Estimates, from a fitted model

For each compound: ML-estimated energy gap [eV]; ML-estimated Debye temperature [K]
Ge0.99As0.01S is 1.59 270
SrPrCu<sub>0.94</sub>Ag<sub>0.06</sub>S<sub>3</sub> is 2.29 280
Mo<sub>0.47</sub>Pd<sub>1.53</sub>S<sub>4</sub> is 1.20 220
CsNb<sub>3</sub>(TeO<sub>6</sub>)<sub>2</sub> is 3.49 320
AuO<sub>2</sub>NI<sub>4</sub> is 1.21 110
Cs<sub>5</sub>Bi(ZrSe<sub>3</sub>)<sub>4</sub> is 1.21 160
Cr0.11As1.89Se2.73S0.27 is 1.50 180
Si<sub>0.95</sub>Tb<sub>0.05</sub>O<sub>2</sub> is 7.13 570
BaIn0.02Bi0.98BO4 is 3.41 270
Ga<sub>4.386</sub>Cu<sub>0.201</sub>Ni<sub>0.8</sub>Se<sub>8.613</sub> is 1.58 240
PbSn2Te4 is 0.18 150
CsCeEuSe<sub>3</sub> is 2.17 170
Bi<sub>2</sub>S<sub>0.08</sub>Te<sub>0.92</sub>Se<sub>2</sub> is 0.28 170
Cs<sub>2</sub>LiHoCl<sub>6</sub> is 7.50 200
Cu<sub>2</sub>SnIn<sub>2</sub>Se<sub>9</sub> is 0.96 200
RbFe<sub>2</sub>Br<sub>5</sub> [I4/mcm, No. 140] is 2.91 140
Ca<sub>2</sub>MnGe<sub>2</sub>S<sub>6</sub>O is 3.10 290
KSnBiS<sub>4</sub> [P2<sub>1</sub>/c, No. 14] is 1.67 190
Ba<sub>4</sub>Ta<sub>0.01</sub>Nb<sub>1.99</sub>WO<sub>12</sub> is 3.66 350
Li4Al4Si19 is 0.79 570
Co<sub>2.9</sub>In<sub>0.1</sub>O<sub>4</sub> is 1.46 520
GePbS<sub>2</sub> is 1.32 190
Be3Bi2 is 0.22 230
tetragonal HoCl0.9Br0.1O [P4/nmm] is 5.87 300